Learned estimates of DFT results for possibly hypothetical materials:

Crystal & Space group & System & Method & Remark & Charge-state +2 formation energy (E_F at the VB maximum) [eV] \\
\hline
ordered MgTe₀.₅S₀.₅ & I4̄2d & magnesium-site vacancy, Δμ at the growth limit of lowest defect ΔH_f & ML-r2SCAN+rVV10 with HSE06 band edges & further charges may be stable & 1.1 \\
InNa₃O₆ & R3̄ & sodium-site vacancy, Δμ at the growth limit of lowest defect ΔH_f & ML-r2SCAN with HSE06 band edges & further charges may be stable & 0.9 \\
Y13TaO19 & P-4m2 & interstitial O, in the growth that favours it most & ML-r2SCAN with HSE06 band edges & further charges may be stable & 1.5 \\
Ba4Cd4Sb3AsF4 & C2 & Cd vacancy, in the growth that favours it most & ML-r2SCAN with HSE06 band edges & further charges may be stable & 1.5 \\
GaLu₅S₉ & P1̄ & vanadium on the gallium site, Δμ at the growth limit of lowest defect ΔH_f & ML-r2SCAN with HSE06 band edges & further charges may be stable & -0.7 \\
BaGe4Se9 & P-6c2 & interstitial Ge, in the growth that favours it most & ML-r2SCAN with HSE06 band edges & further charges may be stable & -0.7 \\
Mg3CdPo4 & P-43m & Cd on Mg's site, in the growth that favours it most & ML-r2SCAN+rVV10 with HSE06 band edges & further charges may be stable & 0.8 \\
Ba6SbP3 & P21/m & interstitial Ba, in the growth that favours it most & ML-r2SCAN with HSE06 band edges & further charges may be stable & -0.3 \\
praseodymium oxybromide & P4/nmm & selenium on the bromine site, Δμ at the growth limit of lowest defect ΔH_f & ML-r2SCAN+rVV10 with HSE06 band edges & further charges may be stable & -0.6 \\
Ir₂P₁₀Pt₃ & P2₁/c & iridium interstitial, Δμ at the growth limit of lowest defect ΔH_f & ML-r2SCAN+rVV10 with HSE06 band edges & further charges may be stable & 3.5 \\
bismuth indate & Pna2₁ & rhenium on the indium site, Δμ at the growth limit of lowest defect ΔH_f & ML-r2SCAN with HSE06 band edges & further charges may be stable & -2.5 \\
BaCd2S3 & Cmc21 & S vacancy, in the growth that favours it most & ML-r2SCAN+rVV10 with HSE06 band edges & further charges may be stable & -1.5 \\